1. RbRh5S8 [C2/m], neutral S vacancy, S-rich: ML-r2SCAN E_f 2.0 eV
2. cubic Sc3Ti6Ge2(110) [#229]: an ML model of the study of adsorption in HSE06+D4 (starting from r2SCAN's structures) E_ads(H) from HSE06+D4 -1.4 eV
3. RbPr2Ag3Te5 [P-1]: ML-r2SCAN+rVV10 (remark: without LO-TO splitting) highest-frequency Γ mode without LO–TO splitting 149 cm^-1
4. Ra3Y4O9 [R32], (0001) surface, from the bulk band edges: ML-HSE06 IP 2.6 eV
5. In0.125Al0.0625Ga0.8125As0.125Sb0.875/Hg0.25Mg0.75S0.3125Se0.6875 heterojunction, coherently strained to (001)-oriented In0.25Al0.75As: ML-HSE06 + SOC (remark: this method failed a lab check) valence band offset ΔE_v (positive if lower in the second layer) 2.1 eV
6. orthorhombic Al3Zn2BRh20 [#44], neutral B vacancy, B-rich: ML-r2SCAN E_f 1.8 eV
7. amorphous Nb98Zr2 oxynitride with 40% N: ML-r2SCAN (remark: a learned potential made the glass) total dielectric constant (electronic + ionic) 32
8. tetragonal BaRa3Zr2S8 [#139]: ML-r2SCAN+rVV10 formation energy -2.2 eV per atom
9. orthorhombic SnSb4Te12Pb5 [#71]: ML-r2SCAN predicted E_gap 0.0 eV
10. orthorhombic MgPdCu(131) [#63]: ML-r2SCAN work function Φ 4.2 eV
11. monoclinic Ba2Ag2US5 [#12], temp. 300 K: ML-r2SCAN κ_lat without phonon-isotope scattering 1.1 W m-1 K-1
12. SrTiO3/K0.5Ag0.5Ta0.75Sb0.25O3 heterojunction, coherently strained to (001)-oriented SrTiO3: an ML model of a dielectric-dependent hybrid + SOC (remark: this method failed a lab check) conduction band offset ΔE_c (positive if lower in the first layer) 0.2 eV
13. tetragonal TiTa4W5 [#123]: ML-r2SCAN predicted E_gap 0.0 eV
14. tetragonal Y2Ge2B5AsO16 [#129]: ML-r2SCAN, quasi-harmonic to first order r²SCAN orientation-averaged coefficient of linear thermal expansion at 300 K 4 ×10⁻⁶ K⁻¹
15. CaSnO3/LaAl0.5Ga0.5O3 heterojunction, coherently strained to (001)-oriented PrScO3: an ML model of a dielectric-dependent hybrid + SOC (remark: this method failed a lab check) valence band offset ΔE_v (positive if lower in the second layer) -0.8 eV
16. triclinic C16H15Mg2O3V [#2]: ML-r2SCAN+rVV10 effective mass of holes 16 m₀
17. trigonal ScNb3Mo3 [#157], neutral Mo vacancy, Mo-rich: ML-r2SCAN E_f 2.9 eV
18. AlAsP (P fraction 0.1875)/AlGaP (Al fraction 0.375) heterojunction, coherently strained to (110)-oriented GaAs: ML-HSE06 + SOC (remark: this method failed a lab check) valence band offset ΔE_v (positive if lower in the second layer) -0.1 eV
19. orthorhombic CeHfCr2Se6 [#51]: ML-r2SCAN+rVV10 formation energy -1.3 eV per atom
20. Pmmn CuTe(001)/P4_2/mnm HfO2(100) junction: ML-r2SCAN+rVV10 (remark: this method failed a lab check) ideal work of separation (W_sep) 0.3 J/m^2
21. monoclinic Tb2Sb2TeS5 [#4]: ML-r2SCAN electronic dielectric permittivity ε_el (r2SCAN meta-GGA) 10
22. amorphous Si57Mg37Co6 oxide: ML-r2SCAN with HSE06's shift (remark: a learned potential made the glass; this method failed a lab check) predicted optical band gap (Tauc) 5.1 eV
23. monolayer MoSSe (S side down) on Au(111): ML-r2SCAN+rVV10 with HSE06 band edges (remark: this method failed a lab check) barrier height Φ_Bn 0.4 eV
24. P4/nmm AcOBr(001)/P-4m2 Ga2AsP(100) [zincblende (110)] heterojunction, fit 2: ML-r2SCAN+rVV10 with HSE06 band edges valence band offset ΔE_v (positive if lower in the substrate) -2.4 eV